crystal & symmetry & case & functional & remark & result \\
\hline
La6Au5Sn & Cmmm & - & ML-r²SCAN & without LO-TO splitting & top zone-centre optical mode 133 cm-1 \\
Ge (110) contacted by PtSn$_4$ & - & - & ML-r2SCAN with HSE06 band edges & this method failed a lab check & n-type Schottky barrier height 0.7 eV \\
cubic AuZn (110) contact on cubic ErNiSb (110) & - & - & ML-r2SCAN+rVV10 with HSE06 band edges & this method failed a lab check; 4f levels left out & n-type Schottky barrier height 0.1 eV \\
InGeAs$_2$IrSe$_7$ & P2 & Ga$_\text{Ge}$ defect & ML-r2SCAN+rVV10 with HSE06 band edges & further charges may be stable & (-/0) level relative to the valence band maximum 0.3 eV \\
Ta3Au & Pm-3n & - & ML-r²SCAN & without LO-TO splitting & top zone-centre optical mode 201 cm-1 \\
La0.5Bi0.5InO3/NaTa0.5Nb0.5O3 on SrTiO3(001) & - & - & an ML model of a dielectric-dependent hybrid+SOC & this method failed a lab check & CBO (NaTa$_{0.5}$Nb$_{0.5}$O$_3$ relative to La$_{0.5}$Bi$_{0.5}$InO$_3$) -1.0 eV \\
Zr$_5$Ge$_2$Te$_4$(20$\bar{1}$) surface & C2/m & - & ML-RPBE & - & RPBE E$_{ad}$(OH) -0.7 eV \\
UNb$_2$O$_8$ & C2/m & - & ML-r²SCAN & - & average electron effective mass 10 mₑ \\
CaSr$_2$O$_3$ & Immm & - & ML-r²SCAN & - & predicted bandgap 3.8 eV \\
Sn$_3$RhSr(131) surface & Cmmm & - & ML-RPBE & - & adsorption energy of atomic nitrogen at the GGA-RPBE level 0.6 eV \\
AuRhZr$_2$P$_2$ & Pmc2$_1$ & - & ML-r²SCAN & - & ω$_p$ 1.8 eV \\
Bi-II & - & dilute Al solute & ML-r2SCAN+rVV10 & - & E$_{sol}$ relative to the pure solute element 0.6 eV \\
BAs (001) contacted by GdB$_2$ & - & - & ML-r²SCAN & - & specific interface energy γ$_i$ 0.7 J/m² \\
CaCO$_3$ & Pnma & - & ML-r2SCAN, quasi-harmonic to first order & - & α$_V$/3 at 300 K (r2SCAN) 17 10⁻⁶/K \\
Zn$_3$MgS$_4$(230) surface & Pmn2$_1$ & - & an ML model of the study of adsorption in HSE06 (starting from r2SCAN+rVV10's structures) & - & oxygen adsorption energy calculated with the HSE06 hybrid functional 2.0 eV \\
cubic Si (100) on an orthorhombic ScAlO$_3$ (001) substrate & - & - & ML-r2SCAN+rVV10 with HSE06 band edges & - & VBO (Si relative to ScAlO$_3$) 4.2 eV \\
Si/Si0.96875Ge0.03125 on Ge(001) & - & - & ML-HSE06+SOC & this method failed a lab check & VBO (Si relative to Si$_{0.96875}$Ge$_{0.03125}$) 0.0 eV \\
a-HfO$_2$/crystalline Mo$_3$WN$_4$ interface, with 4.5 interfacial O atoms per nm² & - & - & ML-r²SCAN & a learned potential made the glass; this method failed a lab check & effective workfunction Φ$_{eff}$ 5.0 eV \\
Bi$_2$In$_2$CdCs$_4$S$_9$ & P$\bar{3}$m1 & - & ML-r2SCAN+rVV10 & - & predicted bandgap 1.5 eV \\
C$_{15}$H$_{10}$Ti$_2$OS & P$\bar{1}$ & - & ML-HSE06 & - & predicted bandgap 2.7 eV \\
Ni$_7$ScO$_{12}$ & P4$_1$2$_1$2 & - & ML-HSE06 & - & predicted bandgap 0.9 eV \\
GaRhRuSc & Pmmm & - & ML-r²SCAN & - & predicted bandgap 0.0 eV \\
SrNd2Ga2O7 & Cc & interstitial H & ML-DD-RSH-CAM & further charges may be stable; 4f levels left out & (0/+) level relative to the valence band maximum 5.1 eV \\
NbBaSbO$_6$ & P$\bar{3}$1c & evaluated at temperature T = 300 K & ML-r²SCAN & - & lattice thermal conductivity κ$_l$ in the absence of isotopic disorder 4 W/(m·K) \\
β-Al1.5Ga0.5O3/β-Al1.25Ga0.75O3 on β-Al0.5In0.25Ga1.25O3(001) & - & - & an ML model of a dielectric-dependent hybrid+SOC & this method failed a lab check & CBO (β-Al$_{1.25}$Ga$_{0.75}$O$_3$ relative to β-Al$_{1.5}$Ga$_{0.5}$O$_3$) -0.2 eV \\
TiInO3 & P63/mmc & (10-11) surface, from the bulk band edges & ML-r2SCAN+U & - & IP 4.5 eV \\
Nb(110) on Ca-ended CaSnO3(010) (orthorhombic perovskite structure) & - & - & ML-r2SCAN+rVV10 & this method failed a lab check & work of separation (WoS) 1.5 J/m² \\
cubic RbCl (110) deposited on cubic Li$_2$Te (111) & - & - & ML-r2SCAN+rVV10 & this method failed a lab check & work of interfacial separation 0.4 J/m² \\
Ba$_5$P$_3$H & P6$_3$/mcm & - & ML-HSE06 & - & ion-clamped dielectric constant 7.8 \\
TiNaBO$_4$ & I$\bar{4}$ & - & ML-HSE06 & - & predicted bandgap 5.9 eV \\
YRb$_2$CsI$_6$ & R3 & - & ML-r2SCAN+rVV10 & - & hole effective mass m$_p$* 7 mₑ \\
amorphous Sb34Te29S37 & - & - & ML-r2SCAN+rVV10 & a learned potential made the glass & density 4.9 g cm⁻³ \\